# Approximate values from a learned model for possibly hypothetical materials (not first-principles results)

Calculations on the (11$\bar{2}$) B$_2$NbTi surface (space group P2$_1$/m) with ML-r²SCAN yield an E$_{vac}$ − E$_F$ of 4.21 eV.
With ML-r²SCAN, we obtain for the (011) surface of Ca6GaAg2 (space group Immm) an E$_{vac}$ − E$_F$ of 2.96 eV.
With ML-GGA-PBEsol, we obtain for the (11$\bar{2}$0) Hf$_5$N$_{12}$Ta$_3$ surface (space group R$\bar{3}$) an E$_{vac}$ − E$_F$ of 4.46 eV.
With ML-r²SCAN, we obtain for the (010) Cu$_2$PdSr$_2$ surface (space group C2/m) an E$_{vac}$ − E$_F$ of 2.81 eV.
Calculations on the (112) GeMo$_2$ surface (space group I4/mmm) with ML-r²SCAN yield an E$_{vac}$ − E$_F$ of 4.19 eV.
Calculations on the (112) Au$_4$Ba$_3$Sn$_4$ surface (space group Immm) with ML-r²SCAN yield an E$_{vac}$ − E$_F$ of 3.34 eV.
With ML-r²SCAN, we obtain for the (112) Cu$_3$Ga$_2$Ir$_3$ surface (space group P$\bar{4}$m2) an E$_{vac}$ − E$_F$ of 4.97 eV.
Calculations on the (150) LiMn$_4$N$_4$ surface (space group I4/m) with ML-r²SCAN yield an E$_{vac}$ − E$_F$ of 3.80 eV.